TlGe<sub>2</sub>Te<sub>3</sub> [P-31m] / ML-DFT-HSE06 / estimated bandgap energy 0.00 eV
caesium gadolinium sulfate [P-3] / ML-G0W0 with spin-orbit coupling / estimated bandgap energy 9.07 eV